ML-r2SCAN gives a neutral O vacancy in RbBa7Sc4Eu4O24 (space group P-4m2) (O-rich) a defect formation energy of -0.13 eV.
ML-r2SCAN gives a neutral B-site vacancy in B44 P3 Pb3 Se8 (space group P-3m1, #164) (B-rich) a defect formation energy of 2.70 eV.
ML-r2SCAN gives a neutral O-site vacancy in O4 Rh1 Ta1 (space group Cmmm, #65) (O-rich) a defect formation energy of 3.82 eV.
ML-r2SCAN gives a neutral O-site vacancy in As3 Cu4 O12 Pb1 (space group P2/m, #10) (O-rich) a defect formation energy of 1.89 eV.
ML-r2SCAN gives a neutral Mo-site vacancy in Hf3 Mn8 Mo1 (space group R3m, #160) (Mo-rich) a defect formation energy of 2.38 eV.
ML-r2SCAN predicts that a neutral Mg-site vacancy in Ge1 In4 Mg1 Se8 (space group R3m, #160) (Mg-rich) has a defect formation energy of 3.31 eV.
ML-r2SCAN gives a neutral Al vacancy in N2Al (space group P42/mnm) (Al-rich) a defect formation energy of 6.49 eV.
ML-r2SCAN+rVV10 gives a neutral As-site vacancy in As1 Hg1 Li1 S4 (space group I-4, #82) (As-rich) a defect formation energy of 2.40 eV.
ML-r2SCAN+rVV10 gives a neutral Pt-site vacancy in Pt3 Ti1 (space group P2_1/m, #11) (Pt-rich) a defect formation energy of 1.69 eV.
ML-r2SCAN predicts that a neutral N-site vacancy in N5 Nb1 Sc4 (space group Immm, #71) (N-rich) has a defect formation energy of 3.38 eV.
ML-r2SCAN gives a neutral Te-site vacancy in Bi1 K1 Sr3 Te2 (space group Cc, #9) (Te-rich) a defect formation energy of 4.49 eV.
ML-r2SCAN predicts that a neutral S-site vacancy in Li2 S3 Ti1 (space group C2/c, #15) (S-rich) has a defect formation energy of 2.67 eV.
ML-r2SCAN gives a neutral N-site vacancy in La8 N1 P3 Te4 (space group R-3m, #166) (N-rich) a defect formation energy of 3.71 eV.
ML-r2SCAN gives a neutral Pd vacancy in TePd3Rh12 (space group Cmcm) (Pd-rich) a defect formation energy of 1.26 eV.
ML-r2SCAN gives a neutral Ga vacancy in PdGa2 (space group Cmcm) (Ga-rich) a defect formation energy of 0.79 eV.
ML-r2SCAN gives a neutral Ti-site vacancy in As2 Ba3 In2 O5 Ti2 (space group I4/mmm, #139) (Ti-rich) a defect formation energy of 6.17 eV.